Surrogate-model predictions for materials that may not exist:

[ML-r2SCAN and r2SCAN+rVV10] Sn2SeS [R3m]: ε(0) = 22.8
[ML-r2SCAN] Na3Ca4Be2Zn3P7 [P-31c]: ε(0) = 15.1
[ML-r2SCAN+U and HSE06] tetragonal FeCrGeO6 [P4_2nm]: ε(0) = 31.3
[ML-r2SCAN and r2SCAN+rVV10] SrIn2As2 [Cc]: ε(0) = 18.8